These calculated values have been blurred a little, so none is exact

[approximate r2SCAN] HfO2 [P21/c], Ta_Hf + V_Hf complex in charge state -3, monoclinic: rate-limiting migration barrier (along [0 0 1]) = 3.58 eV